Machine-learning estimates, not calculations

[estimated HSE06] wurtzite AlN (P63mc), Ca substituting for Al as a nearest neighbour of P occupying one N site (remark: shallow levels aren't counted): transition level for +5/+4 relative to the VBM = 0.31 eV